Calculated results with some random noise added

crystal & space group & case & functional & remark & result \\
\hline
monoclinic HfO2 & - & Y_Hf-Ca_Hf complex & approximate HSE06 & the host may rearrange around Ca_Hf–Y_Hf(0); the host may rearrange around Ca_Hf(0) & binding energy of the complex for neutral defects (positive if bound) 1 eV \\
monoclinic ZrO2 & P21/c & Ti_Zr-Ga_Zr complex & approximate HSE06 & - & binding energy of the complex for (Ga_Zr-Ti_Zr)²⁻ formed from Ga_Zr⁻ + Ti_Zr⁻ (positive if bound) 0 eV \\
wurtzite GaN & P63mc & C on N's site next to S on N's site & approximate HSE06 & - & binding energy of the complex for (C_N-S_N)⁰ formed from C_N⁻ + S_N⁺ (positive if bound) 0.06 eV \\
wurtzite BeO & - & Li_Be-B_Be complex & approximate HSE06 & - & binding energy of the complex for (B_Be-Li_Be)²⁻ formed from B_Be⁻ + Li_Be⁻ (positive if bound) 0.02 eV \\
α-quartz SiO2 & - & K_i-Ge_Si complex & approximate HSE06 & - & binding energy of the complex for EF at midgap (positive if bound) -0.07 eV \\
hexagonal La2O3 & P-3m1 & N_O-F_O complex & approximate HSE06 & the host may rearrange around F_O–N_O(+5); F_O–N_O(+5) may not be converged; N_O(+4) may not be converged & binding energy of the complex for (F_O-N_O)⁵⁺ formed from F_O⁺ + N_O⁴⁺ (positive if bound) -0.73 eV \\
β-Ga2O3 & - & Mg_Ga-C_O complex & approximate HSE06 & C_O–Mg_Ga(+5) has rearranged away from the named sites; C_O–Mg_Ga(+5) may not be converged; the host may rearrange around C_O–Mg_Ga(+5); C_O(+5) may not be converged & binding energy of the complex for Fermi level at the host's own trapped hole's level (positive if bound) 3.74 eV \\
zinc-blende InP & F-43m & N on P's site next to P on In's site & approximate HSE06 & - & binding energy of the complex for (N_P-P_In)²⁺ formed from N_P⁰ + P_In²⁺ (positive if bound) 0.35 eV \\
cuprite Cu2O & - & Cl_O-Cl_O complex & approximate HSE06 & - & binding energy of the complex for (Cl_O-Cl_O)²⁺ formed from Cl_O⁺ + Cl_O⁺ (positive if bound) 0.08 eV \\
4H-SiC & P63mc & Ge on Si's site next to P on Si's site & approximate HSE06 & - & binding energy of the complex for neutral defects (positive if bound) 0.53 eV \\
2H-AlN & - & Hf_Al-Hf_Al complex & approximate HSE06 & - & binding energy of the complex for EF at midgap (positive if bound) -0.6 eV \\
ordered Hf0.5Zr0.5O2 & Pc & Sc_Hf-La_Hf complex, ordered arrangement of the alloy atoms & approximate HSE06 & - & binding energy of the complex for (La_Hf-Sc_Hf)²⁻ formed from La_Hf⁻ + Sc_Hf⁻ (positive if bound) 0.06 eV \\